Task: estimate the ML-r2SCAN result for the LaMn2Si4Y (111) surface (space group Pm).
Answer: E_vac − E_F 3.8 eV

Task: estimate the ML-r2SCAN+rVV10 result for the MnW (001) surface (space group Cmcm).
Answer: E_vac − E_F 4.7 eV

Q: What does ML-PBEsol give for the CaGaNi6 (112) surface (space group P4/mmm)?
A: The E_vac − E_F is 4.1 eV.

Q: What does ML-r2SCAN give for the CHfZr (100) surface (space group C2/m)?
A: The E_vac − E_F is 4.5 eV.

Task: estimate the ML-r2SCAN result for the (010) surface of MnSc2N2 (space group Pm).
Answer: E_vac − E_F 3.1 eV

Task: estimate the ML-r2SCAN result for the GeMo (101) surface (space group Pnma).
Answer: E_vac − E_F 4.6 eV

Q: What does ML-r2SCAN give for the CrHf2Ni (102) surface (space group P4/mmm)?
A: The E_vac − E_F is 4.2 eV.

Task: estimate the ML-r2SCAN result for the CoMnNiSn (14-50) surface (space group R-3).
Answer: E_vac − E_F 4.5 eV